Neural-network predictions:

crystal & space group & method & result \\
\hline
Cr2NiSn6F28 & P63mc & ML-r²SCAN+U+rVV10 & elastic stiffness constant C$_{33}$ 62 GPa \\
ZnSrSi$_{4}$ & Pmma, #51 & ML-DFT-r2SCAN & reflectance (λ = 650 nm) 47.2 % \\